| Compound | Symmetry | Theory | Result |
|---|---|---|---|
| Pd2Ag4Au3 | C2/m | ML-r2SCAN meta-GGA | Poisson ratio 0.38 |
| Bi3LuS6 | P42/n | ML-r2SCAN+rVV10 shifted to the HSE06 gap | ideal PCE at 0.5 μm absorber thickness (direct transitions only) 15 % |